These calculated values have been blurred a little, so none is exact

HfO2 (Pca21), Si–N defect pair (Si_Hf–N_O); approximate hybrid DFT (HSE06) (remark: N_O–Si_Hf(+5) has rearranged away from the named sites; N_O–Si_Hf(+5) may not be converged; N_O–Si_Hf(+4) has rearranged away from the named sites); (+4/+5) charge transition level above the VBM 1.33 eV